Crystal  Space group  Case  Functional  Remark  Result
KNb0.25Ta0.75O3/CaSnO3 on LaAl0.75Lu0.25O3(001)  -  -  an ML model of a dielectric-dependent hybrid + SOC  this method failed a lab check  hole barrier from the first layer into the second 0.62 eV
Pt2 Si2 Sr1  P4/nmm, tetragonal  neutral point defect V_{Si}, Si-rich  ML-DFT (r2SCAN)  -  formation energy 1.07 eV
crystalline W3YFe4 gate electrode on a-HfO2, with 2 interfacial O atoms per nm²  -  -  ML-DFT (r2SCAN)  a learned potential made the glass  unrelaxed work of separation 3.37 J/m²
C2 Cu1 Mg4 Na1 O15 Sr5  P-1, triclinic  -  ML-DFT (r2SCAN)  -  static dielectric constant 14.0
Cr(110) deposited on SrHfO3(001) (orthorhombic perovskite structure)  -  -  ML-r2SCAN+rVV10 with HSE06 band edges  -  electron barrier 1.26 eV
Cs2TiSe4  C2/m  -  ML-r2SCAN+rVV10  -  electron effective mass 2.8 electron masses
Mn1 N3 Zr2  P-3m1, trigonal  -  ML-DFT (r2SCAN)  -  phonon-limited resistivity at 300 K 85 μΩ cm
non-crystalline SnGeTe (atomic ratio Sn:Ge:Te = 21:18:61)  -  -  ML-r2SCAN+D3  a learned potential made the glass  predicted gap without tail states 0.96 eV